## BaMoO4 (barium molybdate) in #15
ML-r²SCAN+U results
electron effective mass: 2.74 electron masses

## Rb2NpW3O12 in #166
ML-r2SCAN results
electron effective mass: 1.01 electron masses

## SrAu2GeS4 in #14
ML-r²SCAN+rVV10 results
electron effective mass: 0.46 electron masses

## Tm2SiO4S in Pbcm
ML-r2SCAN results
electron effective mass: 1.11 electron masses